Learned estimates of DFT results for real and hypothetical materials.

With ML-r2SCAN+rVV10, we obtain for a film of hexagonal manganese telluride (11-20) on orthorhombic disilicon dinitride oxide (110) an interface dipole potential of -0.47 eV.
Calculations on a film of CsCl-type NdZn (100) on cubic lithium bromide (110), coincidence cell 2 with ML-r2SCAN+rVV10 yield an interface dipole potential of 0.36 eV.
Calculations on I-42d CuBS2(110) on Fd-3m Si(110), fit 2 with ML-r2SCAN+rVV10 yield an interface dipole potential of -0.27 eV.
Calculations on a film of cubic tetrairon nitride (110) on trigonal hafnium disulfide (0001) with ML-r2SCAN+rVV10 yield an interface dipole potential of -1.26 eV.
Calculations on a film of cubic dysprosium dihydride (111) on tetragonal barium ditelluride (101) with ML-r2SCAN+rVV10 yield an interface dipole potential of -0.87 eV.
With ML-r2SCAN+rVV10, we obtain for a film of B2 HoMg (111) on orthorhombic indium oxyfluoride (100) an interface dipole potential of -2.23 eV.
Calculations on Fm-3m NaCl(100) on R-3m Ba2NF(01-12) with ML-r2SCAN+rVV10 yield an interface dipole potential of 0.78 eV.
With ML-r2SCAN+rVV10, we obtain for a film of benitoite-type BaTiSi3O9 (0001) on rhombohedral alumina (0001) an interface dipole potential of -0.03 eV.
With ML-r2SCAN+rVV10, we obtain for a film of CsCl-type thallium chloride (110) on cubic indium arsenide (110) an interface dipole potential of -0.70 eV.
Calculations on a film of rhombohedral NaInSe2 (10-11) on cubic cadmium sulfide (100) with ML-r2SCAN+rVV10 yield an interface dipole potential of -0.90 eV.
Calculations on a film of trigonal hafnium disulfide (0001) on 6H silicon carbide (10-10) with ML-r2SCAN+rVV10 yield an interface dipole potential of 0.35 eV.
Calculations on a film of cubic thallium bromide (100) on monoclinic Mg3P2O8 (011), coincidence cell 2 with ML-r2SCAN+rVV10 yield an interface dipole potential of -0.89 eV.
Calculations on a film of trigonal silica (01-11) on orthorhombic yttrium borate (100) with ML-r2SCAN+rVV10 yield an interface dipole potential of 3.05 eV.
With ML-r2SCAN+rVV10, we obtain for a film of hexagonal gallium nitride (10-10) on tin selenide (100) (Pnma) an interface dipole potential of 0.42 eV.
With ML-r2SCAN+rVV10, we obtain for a film of tetragonal germanium dioxide (100) on hexagonal cadmium sulfide (10-10) an interface dipole potential of 0.35 eV.
With ML-r2SCAN+rVV10, we obtain for a film of trigonal Ni2In3 (0001) on rhombohedral boron subphosphide (01-12) an interface dipole potential of -0.68 eV.